# Surrogate-model predictions for possibly hypothetical materials (not first-principles results)

Compound  Symmetry  Functional  me* [m₀]
Mg4Ca3CuO8  R-3m, rhombohedral  ML-r2SCAN+U  5